Properties predicted by machine learning for possibly hypothetical materials (not simulated directly)

Sc₃Au₇P₄ (C2/m)
functional: ML-r2SCAN
interband ε2 (0.5 eV): 33

Ba₂AgAl₄Co₃ (P4̄m2)
functional: ML-r2SCAN
interband ε2 (0.5 eV): 55

Hf₂BSb (P6₃/mmc)
functional: ML-r2SCAN
interband ε2 (0.5 eV): 28

MgZr₃Co₄ (R3̄m)
functional: ML-r2SCAN
interband ε2 (0.5 eV): 32

La₂Ir₄Al₃Sn (P4̄m2)
functional: ML-r2SCAN
interband ε2 (0.5 eV): 50

Ca₂AgZn₃Ga₄ (P4̄m2)
functional: ML-r2SCAN
interband ε2 (0.5 eV): 54

BaSr₂As (R3̄m)
functional: ML-r2SCAN+rVV10
interband ε2 (0.5 eV): 20

Ag7In2Ga2 (Imm2)
functional: ML-r2SCAN
interband ε2 (0.5 eV): 105